| Compound | Method | Remark | Formation energy [eV/atom] |
|---|---|---|---|
| a-SiZrOxNy (Si:Zr = 51:49, O:N = 89:11) | ML-r2SCAN+rVV10 | a learned potential made the glass | -3.03 |
| amorphous Cr73Hf15Si12 | ML-r2SCAN | a learned potential made the glass | 0.21 |
| a-Si–N–H (75 at.% Si, 6 at.% N and 19 at.% H, ρ = 2.137 g/cm³) | ML-r2SCAN+rVV10 | a learned potential made the glass | 0.13 |
| a-Nb0.47Si0.3La0.19Zn0.04O2.1 | ML-r2SCAN+rVV10 | a learned potential made the glass | -3.04 |
| a-In0.1Te0.15Se0.75 | ML-r2SCAN+rVV10 | a learned potential made the glass | -0.06 |
| a-Ta0.08W0.06Si0.86 | ML-r2SCAN | a learned potential made the glass | 0.26 |
| amorphous Si38H35C27 at 2.201 g/cm³ | ML-r2SCAN+rVV10 | a learned potential made the glass | 0.07 |
| a-LaAlOxNy (La:Al = 87:13, O:N = 90:10) | ML-r2SCAN+rVV10 | a learned potential made the glass | -3.37 |
| a-Zn0.46In0.4B0.14O1.27 | ML-r2SCAN+rVV10 | a learned potential made the glass | -1.80 |
| amorphous Zn9Sn6Y63S22 | ML-r2SCAN+rVV10 | a learned potential made the glass | -0.98 |
| amorphous Si61Nb15B12Y12 oxide | ML-r2SCAN+rVV10 | a learned potential made the glass | -2.99 |
| a-SiAlOxNy (Si:Al = 59:41, O:N = 79:21) | ML-r2SCAN+rVV10 | a learned potential made the glass | -2.58 |